# Values estimated by a neural network for possibly hypothetical materials

ML-r2SCAN+rVV10 with HSE06 band edges predicts that the MoSi2 (110)–ML ZrNCl interface (remark: this method failed a lab check) has an electron Schottky barrier of 0.11 eV.
ML-r2SCAN+rVV10 with HSE06 band edges predicts that monolayer α-In2Se3 (tetrahedral In down) on HfTe2 (remark: this method failed a lab check) has an electron Schottky barrier of 0.91 eV.
ML-r2SCAN+rVV10 with HSE06 band edges gives the Mo (110)–ML ZrS2 interface (remark: this method failed a lab check) an electron Schottky barrier of 0.55 eV.
ML-r2SCAN+rVV10 with HSE06 band edges gives the Pt3Sn (111)–ML Bi2Te3 interface (remark: this method failed a lab check) an electron Schottky barrier of -0.49 eV.
ML-r2SCAN+rVV10 with HSE06 band edges gives the ZrN (100)–ML PtS2 interface (remark: this method failed a lab check) an electron Schottky barrier of 0.90 eV.
ML-r2SCAN+rVV10 with HSE06 band edges predicts that the Pb (100)–ML antimonene interface (remark: this method failed a lab check) has an electron Schottky barrier of 0.68 eV.
ML-r2SCAN+rVV10 with HSE06 band edges gives the CoSi2 (111)–ML GaSe interface (remark: this method failed a lab check) an electron Schottky barrier of 1.76 eV.
ML-r2SCAN+rVV10 with HSE06 band edges predicts that the Re (0001)–ML SnS2 interface (remark: this method failed a lab check) has an electron Schottky barrier of 0.83 eV.
ML-r2SCAN+rVV10 with HSE06 band edges gives monolayer PbI2 on CuZn(110) (remark: this method failed a lab check) an electron Schottky barrier of 0.25 eV.
ML-r2SCAN+rVV10 with HSE06 band edges gives monolayer Bi2Se3 on RuAl(110) (remark: this method failed a lab check) an electron Schottky barrier of -0.51 eV.
ML-r2SCAN+rVV10 with HSE06 band edges gives monolayer antimonene on Cr(110) (remark: this method failed a lab check) an electron Schottky barrier of 0.82 eV.
ML-r2SCAN+rVV10 with HSE06 band edges predicts that the Ni (100)–ML h-BN interface (remark: this method failed a lab check) has an electron Schottky barrier of 2.19 eV.
ML-r2SCAN+rVV10 with HSE06 band edges predicts that the Ag (100)–ML WS2 interface (remark: this method failed a lab check) has an electron Schottky barrier of 0.49 eV.
ML-r2SCAN+rVV10 with HSE06 band edges predicts that the MoSi2 (110)–ML MoSi2N4 interface (remark: this method failed a lab check) has an electron Schottky barrier of 0.24 eV.
ML-r2SCAN+rVV10 with HSE06 band edges predicts that monolayer h-BN on CoSi2(111) (remark: this method failed a lab check) has an electron Schottky barrier of 3.82 eV.
ML-r2SCAN+rVV10 with HSE06 band edges predicts that monolayer α-In2Se3 (octahedral In down) on Zn(10-10) (remark: this method failed a lab check) has an electron Schottky barrier of -0.49 eV.